Estimated by a model fitted to DFT

At the ML-estimated HSE06 level, a complex of a single Be atom replacing Al and Fe at a site normally held by Al at nearest-neighbour separation in wurtzite AlN shows an association energy for Be_Al(-1) + Fe_Al(-1) → Be_Al–Fe_Al(-2) of -0.43 eV.
According to surrogate HSE06, Sn on Hf's site next to interstitial O in polar orthorhombic HfO2 (remark: shallow levels aren't counted) has a thermodynamic charge transition level (-2/-4) from the valence band of 4.66 eV.
According to estimated HSE06, the W_Al-W_Al pair in α-Al2O3 (remark: shallow levels aren't counted) has a thermodynamic -2/-3 level above the valence band of 7.64 eV.
At the ML-predicted HSE06 level, substitutional Sn on the Zr site next to the Li interstitial in monoclinic ZrO2 (P21/c) shows a fixed-charge binding energy for Sn_Zr(0) + Li_i(+1) → Sn_Zr–Li_i(+1) of 0.22 eV.
At the ML-HSE level, vanadium migration by the vacancy mechanism in SiC (F-43m) (3C, on Si's site, paired with a vacancy of Si, charge +2) shows a migration barrier of 6.33 eV.
At the surrogate HSE06 level, Cl on Se's site next to Nb on Zn's site in zinc-blende ZnSe (remark: shallow levels aren't counted) shows a ε(+1/0) − E_V of 1.81 eV.
At the ML-estimated HSE06 level, a complex of Na on the Ga sublattice and substitutional Fe on the Ga site at nearest-neighbour separation in β-Ga2O3 (C2/m) (remark: shallow levels aren't counted) shows a transition level above valence band (0/-1) of 1.13 eV.
According to ML-HSE06, a nearest-neighbor pair of strontium at a germanium site and carbon at a germanium site in argutite (GeO2) (remark: shallow levels aren't counted) has a thermodynamic +1/0 level above the valence band of 0.56 eV.
At the estimated HSE06 level, one Cu atom in an interstitial position adjacent to Se substituting for O in α-quartz SiO2 shows a binding energy (positive if they attract) (Fermi level at mid-gap) of 0.48 eV.
According to ML-HSE06, carbon substituting for sulfur next to a Zr_Mo substitution in molybdenite (MoS2) (P63/mmc) has a defect-pair binding energy for C_S(0) + Zr_Mo(-2) → C_S–Zr_Mo(-2) of 0.03 eV.
At the ML-estimated HSE06 level, a single Ga atom replacing Ti with the La-on-Ti substitution as its nearest neighbour in anatase TiO2 (I41/amd) shows a binding energy for E_F pinned at mid-gap of 0.05 eV.
At the surrogate HSE06 level, the nearest-neighbour pair of the C_La substitutional defect and the Si-on-La substitution in hexagonal La2O3 (P-3m1) shows an energy lowering upon pairing, C_La(+4) + Si_La(+1) → C_La–Si_La(+5) of 0.71 eV.
According to surrogate HSE06, a nearest-neighbor pair of the O vacancy and substitutional C on the O sublattice in rock-salt MgO has a binding energy, neutral complex from neutral partners of 1.41 eV.
According to surrogate HSE06, Be on Hf's site next to interstitial H in Hf0.5Zr0.5O2 in hafnia's polar orthorhombic form, with Hf and Zr in alternate (001) planes has a binding energy with pair and constituents neutral of 5.11 eV.
At the estimated HSE06 level, gallium in place of one strontium atom paired with silicon in place of one titanium atom in tetragonal SrTiO3 shows a binding energy (positive if they attract) (Ga_Sr(+1) + Si_Ti(0) → Ga_Sr–Si_Ti(+1)) of 0.06 eV.
At the ML-HSE06 level, a nearest-neighbor pair of an As atom occupying a Si site and an Ag_Si substitution in silicon shows a binding energy (attraction positive) for Ag_Si(0) + As_Si(+1) → Ag_Si–As_Si(+1) of 0.59 eV.
At the surrogate HSE06 level, substitutional Ga on the N site directly beside a single Mn atom replacing Ga in α-GaN (remark: shallow levels aren't counted) shows a ε(+1/0) referenced to the valence band edge of 1.69 eV.
At the ML-estimated HSE06 level, W replacing a B atom next to an O atom at an interstitial site in bulk hexagonal BN shows a binding energy (positive if they attract) (Fermi level at the valence band's top) of 1.1 eV.
At the ML-estimated HSE06 level, a nearest-neighbor pair of an extra, interstitial manganese atom and substitutional silicon on the indium sublattice in zinc-blende InP (remark: shallow levels aren't counted) shows a +3/+2 level relative to the VBM of 0.12 eV.
At the ML-estimated HSE06 level, a nearest-neighbor pair of a Be atom at an interstitial site and Zn on the C site in C (Fd-3m) shows an energy gain upon Zn_C(0) + Be_i(+1) → Zn_C–Be_i(+1) of 2.33 eV.
At the ML-estimated r2SCAN level, Ar in interstitial configuration [0] in rhombohedral LiTaO3 shows a hopping barrier for long-range diffusion of 0.94 eV.
According to estimated HSE06, the 1NN complex of the Ca_Zn substitutional defect with the Zn vacancy in B4 ZnO (remark: shallow levels aren't counted) has a transition level above valence band (0/-1) of 0.8 eV.
According to ML-r2SCAN, Mg on the Ti site paired with a Ti vacancy in TiSi2 (Fddd) (C54) has a migration barrier of 3.87 eV.